junction between K<sub>0.5</sub>Ag<sub>0.5</sub>TaO<sub>3</sub> and La<sub>0.5</sub>Y<sub>0.5</sub>Al<sub>0.75</sub>Ga<sub>0.25</sub>O<sub>3</sub>, coherently strained to (001)-oriented La<sub>0.5</sub>Bi<sub>0.5</sub>AlO<sub>3</sub> / an ML model of a dielectric-dependent hybrid + spin-orbit coupling (remark: this method failed a lab check) / conduction band lineup (La<sub>0.5</sub>Y<sub>0.5</sub>Al<sub>0.75</sub>Ga<sub>0.25</sub>O<sub>3</sub> measured from K<sub>0.5</sub>Ag<sub>0.5</sub>TaO<sub>3</sub>): 3.0 eV
junction between β-AlIn<sub>0.25</sub>Ga<sub>0.75</sub>O<sub>3</sub> and β-Ga<sub>2</sub>O<sub>3</sub>, coherently strained to (−201)-oriented β-Al<sub>0.5</sub>Ga<sub>1.5</sub>O<sub>3</sub> / an ML model of a dielectric-dependent hybrid + spin-orbit coupling (remark: this method failed a lab check) / conduction band lineup (β-Ga<sub>2</sub>O<sub>3</sub> measured from β-AlIn<sub>0.25</sub>Ga<sub>0.75</sub>O<sub>3</sub>): -0.6 eV
junction between La<sub>0.5</sub>Bi<sub>0.5</sub>LuO<sub>3</sub> and LaSc<sub>0.5</sub>In<sub>0.5</sub>O<sub>3</sub>, coherently strained to (001)-oriented PbHfO<sub>3</sub> / an ML model of a dielectric-dependent hybrid + spin-orbit coupling (remark: this method failed a lab check) / conduction band lineup (LaSc<sub>0.5</sub>In<sub>0.5</sub>O<sub>3</sub> measured from La<sub>0.5</sub>Bi<sub>0.5</sub>LuO<sub>3</sub>): 1.6 eV
NaSbO3/BiAl0.75Ga0.25O3 on SrTiO3(001) / an ML model of a dielectric-dependent hybrid + spin-orbit coupling (remark: this method failed a lab check) / conduction band lineup (BiAl<sub>0.75</sub>Ga<sub>0.25</sub>O<sub>3</sub> measured from NaSbO<sub>3</sub>): 1.0 eV
junction between Ca<sub>0.5</sub>Pb<sub>0.5</sub>HfO<sub>3</sub> and PbTiO<sub>3</sub>, coherently strained to (001)-oriented GdScO<sub>3</sub> / an ML model of a dielectric-dependent hybrid + spin-orbit coupling (remark: this method failed a lab check) / conduction band lineup (PbTiO<sub>3</sub> measured from Ca<sub>0.5</sub>Pb<sub>0.5</sub>HfO<sub>3</sub>): -2.0 eV
junction between β-(Al<sub>0.375</sub>Ga<sub>0.625</sub>)<sub>2</sub>O<sub>3</sub> and β-AlGaO<sub>3</sub>, coherently strained to (001)-oriented β-Ga<sub>2</sub>O<sub>3</sub> / an ML model of a dielectric-dependent hybrid + spin-orbit coupling (remark: this method failed a lab check) / conduction band lineup (β-AlGaO<sub>3</sub> measured from β-Al<sub>0.75</sub>Ga<sub>1.25</sub>O<sub>3</sub>): 0.3 eV
junction between Ba<sub>0.5</sub>Pb<sub>0.5</sub>HfO<sub>3</sub> and LaSc<sub>0.25</sub>Y<sub>0.75</sub>O<sub>3</sub>, coherently strained to (001)-oriented PbHfO<sub>3</sub> / an ML model of a dielectric-dependent hybrid + spin-orbit coupling (remark: this method failed a lab check) / conduction band lineup (LaSc<sub>0.25</sub>Y<sub>0.75</sub>O<sub>3</sub> measured from Ba<sub>0.5</sub>Pb<sub>0.5</sub>HfO<sub>3</sub>): 2.1 eV
junction between β-(In<sub>0.25</sub>Ga<sub>0.75</sub>)<sub>2</sub>O<sub>3</sub> and β-(Al<sub>0.75</sub>Ga<sub>0.25</sub>)<sub>2</sub>O<sub>3</sub>, coherently strained to (010)-oriented β-Al<sub>0.75</sub>Ga<sub>1.25</sub>O<sub>3</sub> / an ML model of a dielectric-dependent hybrid + spin-orbit coupling (remark: this method failed a lab check) / conduction band lineup (β-Al<sub>1.5</sub>Ga<sub>0.5</sub>O<sub>3</sub> measured from β-In<sub>0.5</sub>Ga<sub>1.5</sub>O<sub>3</sub>): 2.1 eV